Estimated by a model fitted to DFT

{"compound": "HfO2", "space_group": "Pca21", "system": "one Cu atom in an interstitial position and a single Si atom replacing Hf on neighbouring sites", "method": "surrogate HSE06", "remark": "shallow levels aren't counted", "transition level above valence band (+1/-1) [eV]": 4.58}
{"compound": "w-AlN", "system": "nearest-neighbour configuration of C occupying one N site and Sb on the Al sublattice", "method": "ML-predicted HSE06", "remark": "shallow levels aren't counted", "thermodynamic +2/+1 level above the valence band [eV]": 0.18}
{"compound": "alpha-Al2O3", "space_group": "R-3c", "system": "Be at an Al site paired with Ca on the Al site", "method": "surrogate HSE06", "remark": "shallow levels aren't counted", "ε(+2/+1) above the valence band maximum [eV]": 0.28}
{"compound": "Hf0.5Zr0.5O2 in hafnia's polar orthorhombic form, with Hf and Zr in alternate (001) planes", "system": "substitutional Ti on the Zr site and Zn on the Hf sublattice side by side", "method": "ML-predicted HSE06", "remark": "shallow levels aren't counted", "position of the +2/+1 level above the VBM [eV]": 0.44}
{"compound": "SiGe, ordered as zinc blende (the real alloy is random)", "system": "empty Si lattice site in the first coordination shell of an interstitial K atom", "method": "ML-estimated HSE06", "remark": "shallow levels aren't counted", "transition level above valence band (0/-1) [eV]": 0.4}
{"compound": "4H-SiC", "system": "nearest-neighbour configuration of Sc at a site normally held by C and the N_i defect", "method": "ML-estimated HSE06", "remark": "shallow levels aren't counted", "ε(0/-1) − E_V [eV]": 2.38}
{"compound": "β-Ga2O3", "system": "complex of substitutional barium on the gallium sublattice and potassium in place of one gallium atom", "method": "ML-HSE06", "remark": "shallow levels aren't counted", "transition level above valence band (-1/-2) [eV]": 2.03}
{"compound": "wurtzite GaN", "space_group": "P63mc", "system": "Sc on Ga's site next to interstitial Cu", "method": "surrogate HSE06", "remark": "shallow levels aren't counted", "E(+1/-1) − E_VBM [eV]": 3.08}